## Sr6MnFe2WN14 (space group P4)
ML-r2SCAN+U results
enthalpy of formation: -0.71 eV per atom

## intermetallic Pt2Rh3Mn3 (space group Immm)
ML-HSE06 results
estimated energy band gap: 0.00 eV